# Learned estimates of DFT results for possibly hypothetical materials (not calculations)

crystal, space group, functional, transverse acoustic velocity [km/s]
La2PdPtCu, P21/m, ML-r2SCAN, 1.4
Sr7Zn4InSb3, No. 105, ML-r2SCAN+rVV10, 2.3